Every entry in this file is a machine-learned estimate of what the listed functional would return, not a calculated or measured result. Some random noise has been added.

What does surrogate HSE06 give for the binding energy (separated minus paired, all defects neutral) of SiGe, ordered as zinc blende (the real alloy is random) containing the Bi_Si substitutional defect and the Fe_Ge substitutional defect as nearest neighbours? about 1.7 eV.
This section concerns one O atom in an interstitial position attached to the vacancy-dopant cluster BiV in Si, whose neutral-interstitial binding energy in surrogate HSE06 is 1.9 eV.
In the surrogate HSE06 description of the 1NN complex of the P_Si substitutional defect with the Cu_i defect in SiGe, ordered as zinc blende (the real alloy is random) (remark: all defects neutral), the pair binding energy is 0.1 eV.
Result for the Se2C2V complex in Ge (Fd-3m), surrogate HSE06 level, total complex binding energy (summed formation energies of the neutral constituents minus that of the neutral cluster): 5.5 eV.
In the surrogate HSE06 description of interstitial B added to a vacant site bordered by two P in substitutional positions in germanium, the trap binding energy (last interstitial only, all species neutral, positive if trapped) is 4.5 eV.
For one Zn atom in an interstitial position adjacent to Bi at a site normally held by Ge in Ge (Fd-3m), the pairing energy (isolated neutral defects minus neutral pair, positive if bound) at the surrogate HSE06 level of theory is -0.26 eV.
Applied to a single In2V defect in germanium after capturing a single S interstitial, surrogate HSE06 gives the interstitial trapping energy (energy before capture minus energy after, neutral charge states throughout) as 3.88 eV.
The binding energy obtained with surrogate HSE06 for the Na-on-Si substitution in the first coordination shell of substitutional Al on the Si site in SiGe, ordered as zinc blende (the real alloy is random) (remark: all defects neutral) is about 0.3 eV.
